Estimated by a model fitted to DFT

- Fd-3m PrPt2(100) deposited on Im-3m tungsten(111): estimated r2SCAN+rVV10 ideal work of separation 4.17 J/m^2
- R-3m antimony(0001) deposited on I4/mcm diiron boride (001): estimated r2SCAN+rVV10 ideal work of separation 1.95 J/m^2
- Fm-3m PtSn2(111) on R-3m YOF(0001): estimated r2SCAN+rVV10 (remark: this method failed a lab check: work of separation) ideal work of separation 0.28 J/m^2
- Fm-3m Co2FeGa(100) deposited on P4/nmm barium hydride bromide (001): estimated r2SCAN+rVV10 (remark: this method failed a lab check: work of separation) ideal work of separation 0.57 J/m^2
- Cmcm Zr3AlN(010) on P63/mmc Ti2InN(10-10): estimated r2SCAN+rVV10 ideal work of separation 2.06 J/m^2
- Pbcn aluminum tantalate (010) deposited on F-43m silver iodide (100): estimated r2SCAN+rVV10 ideal work of separation 0.45 J/m^2
- I4/mmm tungsten disilicide (110) deposited on P6/mmm yttrium diboride (10-10): estimated r2SCAN+rVV10 ideal work of separation 4.59 J/m^2
- P-3m1 SrMg2Sb2(10-11) deposited on Pnma bismuth trifluoride (100): estimated r2SCAN+rVV10 ideal work of separation 0.82 J/m^2